A V_O (q = 0) center in Ta9Mg5N2O17 (space group No. 35) (O-rich growth conditions) was studied in ML-DFT-r2SCAN, where its formation energy equals 5.67 eV. Within ML-r²SCAN+rVV10, SnTi2S (space group No. 160) is found to have a bulk modulus of 116 GPa. amorphous Co62Pb15Mg23 was studied in ML-DFT-r2SCAN (remark: a learned potential made the glass; the modulus is about 15% above a fully relaxed glass's), where its Young's modulus equals 78 GPa. A v_O (q = 0) center in VAs2O6 (space group No. 162) (O-rich growth conditions) was studied in ML-DFT-r2SCAN, where its formation energy equals 3.74 eV. Within ML-DFT-r2SCAN, EuIr2B2C (space group I4/mmm) is found to have a formation energy of -0.54 eV/atom. amorphous Al47Sb33Y20 oxide was studied in an ML model of a learned potential, where its density equals 4.16 g/cm³. Within ML-DFT-r2SCAN, Pt3CoFe3Al9Mg9 (space group No. 12) is found to have a bulk modulus of 89 GPa. Within ML-r²SCAN+U, GeSb2O5 (space group No. 62) (T = 300 K) is found to have an isotopically pure lattice thermal conductivity of 2.17 W/(m K). the V/ZnO(000-1) metal-semiconductor junction was studied in ML-r²SCAN with HSE06 band edges (remark: this method failed a lab check), where its electron barrier equals -0.06 eV. An Ag_Hg center in HgS (space group No. 154) (at the allowed chemical potentials that minimize its formation energy) was studied in ML-r²SCAN+rVV10 with HSE06 band edges (remark: further charges may be stable), where its formation energy with Fermi level in mid gap equals 0.35 eV. The (11-2) facet of LaK2P2S7 (space group No. 5) (from the bulk band edges) was studied in ML-r²SCAN+rVV10, where its ionization potential equals 5.70 eV. Within ML-RPBE, the (001) facet of Al5Ni4V (space group No. 123) is found to have an adsorption energy of S by RPBE of -2.42 eV. gamma-V2Cu2O7 was studied in ML-DFT-r2SCAN, where its hole mass equals 8.6 m_e. C9H9Br3 (space group P-1) was studied in ML-r²SCAN and r²SCAN+rVV10, where its electronic permittivity equals 3.12. Within ML-DFT-r2SCAN, Mn2FeW3 (space group No. 223) is found to have a formation energy of 0.22 eV/atom. a-Al2O3 with a Sr metal gate was studied in ML-DFT-r2SCAN (remark: a learned potential made the glass; this method failed a lab check), where its effective work function equals 3.28 eV. Within ML-DFT-HSE06, Sr2Ag3P4 (space group R32) is found to have an estimated band gap of 0.00 eV. Within ML-r²SCAN, quasi-harmonic to first order, Ni2Si (space group No. 139) is found to have a mean linear thermal expansion at 300 K by r2SCAN of 11.4 10⁻⁶/K. Within ML-HSE06 on a learned potential's paths, O diffusion via vacancies in Fe2SrO6 (space group No. 162) (ion charge: -2, path: the easiest) is found to have a migration barrier of 1.16 eV. PdNi5Ce2F2 (space group No. 139) was studied in ML-DFT-r2SCAN, where its shear modulus equals 45.1 GPa. amorphous Fe–H (63 at.% Fe and 37 at.% H, ρ = 1.720 g/cm³) was studied in ML-r²SCAN+rVV10 (remark: a learned potential made the glass), where its formation energy equals 0.12 eV/atom. Interstitial Cd in PbIn2O4 (space group Pnma) (in the growth that favours it most) was studied in ML-r²SCAN with HSE06 band edges (remark: further charges may be stable), where its formation energy with Fermi level in mid gap equals 3.26 eV. The (211) facet of Mg6YCa (space group No. 38) was studied in ML-DFT-r2SCAN, where its work function equals 3.37 eV. an a-Si0.7Lu0.3O1.13N0.48/WSe2 monolayer stack was studied in ML-r²SCAN with hybrid band edges (remark: a learned potential made the glass; this method failed a lab check), where its electron barrier equals 1.78 eV. Cr2TiGeC2 (space group No. 194) was studied in ML-r²SCAN, quasi-harmonic to first order, where its mean linear thermal expansion at 300 K by r2SCAN equals 8.3 10⁻⁶/K. The (01-12) facet of Ta2BiLaCa4O12 (space group No. 146) was studied in ML-DFT-r2SCAN, where its surface energy equals 1.04 J/m2. Within ML-r²SCAN+U+rVV10, the (10-11) surface of Cu(BrO3)2 (space group R-3) is found to have a surface energy of 0.33 J/m2. Pd4Cu5TaAcO15 (space group No. 166) was studied in ML-r²SCAN+U, where its formation energy equals -1.28 eV/atom. Within ML-HSEsol, ScCd7Rb16Cl32 (space group C2/m) is found to have a formation energy of -1.87 eV/atom. Within ML-DFT-r2SCAN, TaNbIr4Au4 (space group P4/nmm) is found to have a bulk modulus of 216 GPa. Within ML-DFT-r2SCAN, Ni3RhLa4 (space group No. 166) is found to have an estimated band gap of 0.00 eV. Within ML-r²SCAN+rVV10, the Bi(0001)–PbI2 monolayer interface is found to have a unrelaxed work of separation of 0.21 J/m².